Estimates, from a fitted model

# ML-estimated stiffness coefficient C11 [GPa]; ML-estimated formation enthalpy [eV/atom]; ML-estimated bulk modulus K [GPa]; ML-estimated hardness [GPa]; ML-estimated thermal conductivity [W/(m K)]
Tm6ZnS10 | 120 -2.2 79 4.16 1.77
CaGePd | 130 -0.8 79 4.50 21.1
tetragonal ErNbO4 (erbium niobate) (I41/amd) | 280 -3.4 167 6.0 3.56
Zn9.5285Co2.84Ag0.5015 | 170 -0.12 113 4.30 29.0
Nb0.8Ta0.2C0.964 | 679 -0.73 307 16.8 49.8
Hf0.9016Si0.0184Se | 190 -1.3 120 4.83 3.82
RhAlLi | 170 -0.65 103 4.15 54
Si0.41Mo0.59 | 440 -0.41 241 12.0 16.1
tetragonal SrBr0.8P0.2F (P4/nmm) | 78 -3.2 41.9 2.12 1.14
Fe2LuB2C | 320 -0.46 190 11.1 15.4
Ni0.05Pt0.95 | 350 0.04 288 0.97 57
trigonal AlVO4 (aluminum orthovanadate) (P3121) | 67 -2.8 34.2 7.0 4.12
SrSn2IPb2F9 | 65 -2.5 33.2 1.52 0.56
W5Ge3 | 410 0.03 261 9.1 8.8
Al0.8Co6.32W0.836Mo0.044 | 280 -0.09 209 4.88 20.0
tetragonal B2Ti3 (P4/mbm) | 380 -0.70 182 19.5 37.2
Pt0.8Ni1.2Pb0.951 | 160 -0.10 124 3.23 13.7
P-3m1 Ca(HSe)2 | 44 -0.9 20.4 1.17 4.23
Mg2KCl5 | 45 -2.2 21.8 0.70 1.70
PdCrAl | 220 -0.43 136 4.60 15.7
Fe0.78V0.22 | 220 -0.06 163 5.5 21.7
hexagonal Nb2Sr4O9 (P63/m) | 170 -3.2 93 5.4 2.54
cubic TaNbMo (Im-3m) | 340 -0.13 221 3.81 61
H1.8F0.2 | 3.3 -0.15 1.89 0.59 3.17